Machine-learning estimates for possibly hypothetical materials (not first-principles results)

Tl (0001) deposited on HfSiO4 (100) was studied in ML-r²SCAN+rVV10 with HSE06 band edges, where its electron barrier equals 2.10 eV. Cl in the Co matrix (T = 600 K) was studied in ML-DFT-r2SCAN, where its free energy of segregation to grain boundaries equals -1.24 eV.